Neural-network predictions:

[ML-r²SCAN] (301)-oriented Rh4Pt5 surface in I4/mmm: adsorption energy of NH3 by r2SCAN = -1.2 eV
[an ML model of the study of adsorption in HSE06+D4 (starting from r2SCAN's structures)] (110)-oriented ScGaTe3 surface in Cmc2_1: adsorption energy of NH3 by HSE06+D4 = -1.1 eV
[ML-RPBE] (012)-oriented BaGa2In5 surface in P2_12_12: adsorption energy of H by RPBE = 0.1 eV
[an ML model of the study of adsorption in HSE06+D4 (starting from r2SCAN+rVV10's structures)] (110)-oriented Rb4SnS4 surface in P-43n: adsorption energy of O by HSE06+D4 = 1.7 eV
[an ML model of the study of adsorption in HSE06+D4 (starting from r2SCAN's structures)] (010)-oriented NaPd3 surface in Cmmm: adsorption energy of COOH by HSE06+D4 = -1.6 eV
[an ML model of the study of adsorption in HSE06 (starting from r2SCAN's structures)] (10-1)-oriented LaCe2YN4 surface in P2/m: adsorption energy of CO by HSE06 = -1.4 eV
[ML-RPBE] TaNi15Ag4 in P4/mmm, (211) surface: adsorption energy of S by RPBE = -2.2 eV
[an ML model of the study of adsorption in HSE06 (starting from r2SCAN's structures)] (0001)-oriented Mg2Zr3N5 surface in P6_3/mmc: adsorption energy of S by HSE06 = -1.9 eV